# Output of a DFT surrogate for materials that may not exist

Al7AuCsRb2 (Amm2, #38) by ML-r²SCAN -> electrical resistivity at 300 K 52 μΩ-cm
Al2O4W (Pbcm, #57) by ML-r2SCAN+U -> E_f -2.63 eV/atom